Every entry in this file is a machine-learned estimate of what the listed functional would return, not a calculated or measured result. Some random noise has been added.

Modelling TiSi(110) covered first with 9.0e14 fluorine atoms per square centimetre and then with Rh(111) (remark: not checked against measurements) with ML-estimated r²SCAN, one finds that the interfacial work of separation is about 2.2 J/m2.
At the ML-estimated r²SCAN level, the segregation energy (energy change on moving the dopant from inside the semiconductor to its most stable interface site) for a substitutional carbon atom at the plane of contact between ScGa3 and Si(110) (remark: an idealized interface) is -0.9 eV.
ML-estimated r²SCAN puts the relaxed separation work for the interface between Co(0001) and Mo2C(101) containing sulfur impurities at 1.3e15 cm⁻² (remark: not checked against measurements) at 2.2 J/m2.
The entry for Ru(0001) on Ga-terminated Ti2GaC(0001) with 8.8 hydrogen atoms per square nanometre where the two meet (remark: this method has passed no lab check, and failed one on pairs that react) records the ML-estimated r2SCAN+rVV10 film-substrate work of separation (including relaxation, with the impurity remaining on the surface where it is more stable) as 3.10 J/m2.
The table lists the ML-estimated r²SCAN dopant segregation energy (positive if the dopant prefers the semiconductor interior to every interface site) for magnesium occupying one Si site located at the Si(100)/amorphous ScTaO4 boundary (remark: an idealized interface; a learned potential made the glass) as -3.6 eV.
This section concerns CuZn(110) in contact with Ni2Si(210) across an interface containing 8.1 atoms of chromium per square nanometre (remark: this method has passed no lab check, and failed one on pairs that react), whose separation energy per unit area (after relaxation, impurity kept on the side that minimizes the energy) in ML-estimated r2SCAN+rVV10 is about 3.2 J/m2.
For the pair binding energy for neutral defects (energy released on pairing) for the B_i–B_i complex in Ge (germanium), the ML-estimated HSE value is 2.7 eV.
For the Rh(111)/KTaO3(110) boundary decorated with nitrogen at an areal density of 8.9 nm^-2 (remark: this method failed a lab check: a work of adhesion's change between two substrates), ML-estimated r2SCAN+rVV10 gives the relaxed separation work (lower of the values for leaving the impurity on the film or on the substrate) as about 0.44 J/m2.
Turning to the sulfur-on-Si substitution at the boundary between Si(100) and a film of Gd (remark: an idealized interface), the ML-estimated r²SCAN dopant segregation energy (best interface site relative to the semiconductor interior, negative if the interface is preferred) amounts to about -5.8 eV.
For the work of separation (relaxed separated slabs minus the joined interface, per unit area, with the impurity on its preferred side) of the NiAl(110)/ε-TaN-type TaN(11-20) junction incorporating hydrogen at an areal density of 10.5 nm^-2 (remark: this method has passed no lab check, and failed one on pairs that react), ML-estimated r2SCAN+rVV10 yields 0.74 J/m2.
With exchange and correlation described by ML-estimated HSE, the binding energy E<sub>b</sub> (neutral defects, positive if bound) for the vacancy adjacent to a molybdenum interstitial in α-Ge is 2.67 eV.
The short answer is that the ML-estimated HSE binding energy (positive if they attract) (between neutral defects) for the Mn–In complex (Mnᵢ–In_Si) in zinc-blende SiGe (modeled as an ordered alloy) is about 1.0 eV.
Based on ML-estimated HSE, the binding energy of the complex for neutral pair from neutral constituents (positive = bound) for a Hf–W defect pair (Hf$_{\mathrm{i}}$–W$_{\mathrm{Y}}$) in cubic yttrium oxide (Ia-3) is estimated at 1.8 eV.
According to ML-estimated HSE, the pair binding energy (neutral pair from neutral constituents, energy cost of separating the pair) for the Br(Si)-Fe(i) complex in zinc blende Si0.5Ge0.5 (F-43m, modeled as an ordered alloy) equals 1.5 eV.
With ML-estimated r²SCAN, the segregation energy (minimum dopant energy over interface sites minus its energy within the semiconductor) for the ZrSi2 (C49)/Ge(111) heterointerface hosting the zinc interstitial (remark: an idealized interface) is -2.2 eV.
Applied to germanium on the Si sublattice at the boundary between Si(100) and a film of Nb3Pt (remark: an idealized interface), ML-estimated r²SCAN gives the segregation energy (minimum dopant energy over interface sites minus its energy within the semiconductor) as -0.1 eV.
For the interface segregation energy (lowest-energy interface site minus semiconductor bulk site) for molybdenum at an interstitial site at the interface between LaSi2 (ThSi2 type) and SiGe(100) (remark: an idealized interface), the ML-estimated r²SCAN value is -1.4 eV.
